Estimates for ideal, clean interfaces

Fe$_2$B(101) [I4/mcm]/PdGa(110) [P2$_1$3] interface by estimated r²SCAN+rVV10 -> W$_{sep}$ 3.22 J/m^2
Mo$_3$B$_2$(110) [P4/mbm]/FeSi(110) [P2$_1$3] interface by estimated r²SCAN+rVV10 (remark: this method failed a lab check: work of separation) -> W$_{sep}$ 5.03 J/m^2